Rough figures, taken from calculations and perturbed at random

compound	space group	system	functional	remark	result
α-quartz SiO2	P3221	Ga on Si's site next to Hf on Si's site	approximate HSE06 hybrid DFT	Ga_Si–Hf_Si(0) has rearranged away from the named sites	binding energy (energy released on pairing) for (Ga_Si–Hf_Si)⁰ from Ga_Si⁰ + Hf_Si⁰ 0.56 eV
wurtzite aluminum nitride	P6₃mc, No. 186	Zn dopant on an Al site	approximate HSE06 hybrid DFT	-	(0/−) charge transition level above the VBM 0.86 eV
monoclinic hafnia	-	defect pair of a C dopant on an O site and a Sn dopant on a Hf site	approximate HSE06 hybrid DFT	some electrons of C_O–Sn_Hf(-4) may be the host's own	(2−/4−) charge transition level above the VBM 5.46 eV
4H-SiC	P63mc	Mg on Si's site next to Sc on Si's site	approximate HSE06 hybrid DFT	-	(−/2−) charge transition level above the VBM 1.51 eV